C16H11BrI2Te (P-1) was studied in ML-r2SCAN+rVV10, where its estimated least direct gap with spin-orbit coupling equals 1.98 eV.

AgO6SeTa (R3) was studied in ML-hybrid DFT (HSE06), where its estimated least direct gap with spin-orbit coupling equals 2.33 eV.

AlO3Rh (Cmcm) was studied in ML-DFT (r2SCAN), where its estimated least direct gap with spin-orbit coupling equals 1.99 eV.

Cs2Li2OS (P4mm) was studied in ML-r2SCAN+rVV10, where its estimated least direct gap with spin-orbit coupling equals 2.89 eV.

Within ML-r2SCAN+rVV10, As2Au2Se6Tl2 (C2/m) is found to have an estimated least direct gap with spin-orbit coupling of 0.96 eV.

Within ML-hybrid DFT (HSE06), K2LiLa3Se6 (P1) is found to have an estimated least direct gap with spin-orbit coupling of 2.88 eV.

Within ML-DFT (r2SCAN), Li3O12Pa4Rb (Im-3) is found to have an estimated least direct gap with spin-orbit coupling of 3.23 eV.

Within ML-hybrid DFT (HSE06), Se4ThZn2 (P-42m) is found to have an estimated least direct gap with spin-orbit coupling of 2.13 eV.

Within ML-r2SCAN+rVV10, La2Na3ScTe6 (C2/m) is found to have an estimated least direct gap with spin-orbit coupling of 1.69 eV.

CuHgSCl (Pbam) was studied in ML-hybrid DFT (HSE06), where its estimated least direct gap with spin-orbit coupling equals 1.88 eV.

Within ML-hybrid DFT (HSE06), F6NaTlZr (P-31c) is found to have an estimated least direct gap with spin-orbit coupling of 6.55 eV.

Within ML-DFT (r2SCAN), Cd3Cs4F10 (P31c) is found to have an estimated least direct gap with spin-orbit coupling of 4.51 eV.

AlLiO8Sc4 (Cmmm) was studied in ML-GW (G₀W₀@r2SCAN), where its estimated least direct gap with spin-orbit coupling equals 6.21 eV.

Within ML-hybrid DFT (HSE06), Rb3SnS3 (C2/m) is found to have an estimated least direct gap with spin-orbit coupling of 3.00 eV.

olivine-type LuNaO4Si was studied in ML-hybrid DFT (HSE06), where its estimated least direct gap with spin-orbit coupling equals 6.14 eV.

Within ML-hybrid DFT (HSE06), CdMgTe4 (R-3) is found to have an estimated least direct gap with spin-orbit coupling of 1.45 eV.